Hf on AlN (0001̄) by ML-r²SCAN → interfacial energy σ 0.3 J m-2
V₃Pt on F-terminated diamond (100) by ML-r²SCAN → interfacial energy σ -1.2 J m-2
Nb₃Ga₂ on 3C-SiC (110) by ML-r²SCAN → interfacial energy σ 2.5 J m-2
K on ZnSe(001) by ML-r²SCAN → interfacial energy σ -1.9 J m-2
HfCo₂ on AlN (0001̄) by ML-r²SCAN → interfacial energy σ 2.1 J m-2
BaGe on Si (100) by ML-r²SCAN → interfacial energy σ 0.4 J m-2
ZrNi₃ on Si (100), with interfacial Er by ML-r²SCAN → interfacial energy σ 0.0 J m-2
Ti₂Ga₃ on In₂AsP (001) by ML-r²SCAN → interfacial energy σ 0.5 J m-2
TiPdGe on SiGe (100) by ML-r²SCAN → interfacial energy σ 0.9 J m-2
ZrTe3 on AlGaN2(000-1) by ML-r²SCAN → interfacial energy σ 1.5 J m-2
YRh₂ on SiGe (100) by ML-r²SCAN → interfacial energy σ -0.4 J m-2
RuB₂ on Ge (111) by ML-r²SCAN → interfacial energy σ 1.3 J m-2
HfGe₂ on ZnO (0001̄) by ML-r²SCAN → interfacial energy σ -3.0 J m-2
LaIr₅ on ZnTe (001) by ML-r²SCAN → interfacial energy σ -0.4 J m-2
NbSi₂ on F-terminated diamond (111) by ML-r²SCAN → interfacial energy σ -3.3 J m-2
Nb3Ir on Ge(111) by ML-r²SCAN → interfacial energy σ 0.7 J m-2
TiIr on AlGaSb₂ (001) by ML-r²SCAN → interfacial energy σ 0.7 J m-2
Pt₃Sn on In₂AsP (001) by ML-r²SCAN → interfacial energy σ 0.2 J m-2
ZrAg on Ge (110) by ML-r²SCAN → interfacial energy σ -0.8 J m-2
VRh₃ on InAlP₂ (110) by ML-r²SCAN → interfacial energy σ 0.1 J m-2
Au₂Ga on BAs (110) by ML-r²SCAN → interfacial energy σ 0.9 J m-2
LaPd₃ on Si (111) by ML-r²SCAN → interfacial energy σ -0.2 J m-2
TiIr3 on InGaAs2(110) by ML-r²SCAN → interfacial energy σ 0.9 J m-2
WB on ZnO(10-10) by ML-r²SCAN → interfacial energy σ 2.1 J m-2
Y₅Sn₃ on diamond (100) by ML-r²SCAN → interfacial energy σ 3.6 J m-2
HfZn₂ on H-terminated diamond (111) by ML-r²SCAN → interfacial energy σ 0.5 J m-2
Co on H-terminated diamond(001) by ML-r²SCAN → interfacial energy σ 3.3 J m-2
Zr₂Rh on SiGe (110) by ML-r²SCAN → interfacial energy σ -0.4 J m-2
Ba on GaP (100) by ML-r²SCAN → interfacial energy σ -1.7 J m-2
Pd₅In₃ on GaSb (110) by ML-r²SCAN → interfacial energy σ 0.4 J m-2
RhSn₂ on H-terminated diamond (111) by ML-r²SCAN → interfacial energy σ -0.2 J m-2
TiRu on BP (001) by ML-r²SCAN → interfacial energy σ 1.4 J m-2